{"formula": "BaCuSi2P3", "sg": "P21/m", "case": "As on P's site, in the growth that favours it most", "xc": "ML-r2SCAN with HSE06 band edges", "remark": "further charges may be stable", "defect formation energy at mid-gap [eV]": 0.08}
{"formula": "VMo2S4", "sg": "#12", "xc": "ML-DFT (r2SCAN)", "estimated band gap [eV]": 0.05}
{"formula": "Sr3ZrO5", "sg": "#4", "xc": "ML-DFT (r2SCAN)", "total (electronic + ionic) dielectric constant": 19.0}
{"formula": "Sc3FeGa3Ge2(0001) slab", "sg": "#189", "xc": "ML-DFT (r2SCAN)", "hydrogen adsorption energy calculated with the r²SCAN functional [eV]": -0.96}
{"formula": "Mn2TiGeO6", "sg": "#146", "xc": "ML-hybrid DFT (HSE06)", "estimated band gap [eV]": 3.38}
{"formula": "CaZrMn metallic glass (atomic ratio Ca:Zr:Mn = 78:12:10)", "xc": "ML-DFT (r2SCAN)", "remark": "a learned potential made the glass", "gravimetric density [g/cm3]": 2.13}
{"formula": "crystalline MoNi on amorphous Al2O3", "xc": "ML-DFT (r2SCAN)", "remark": "a learned potential made the glass; this method failed a lab check", "EWF [eV]": 4.44}
{"formula": "Sr4Sb2O9", "sg": "P321", "xc": "ML-DFT (r2SCAN)", "enthalpy of formation [eV per atom]": -2.54}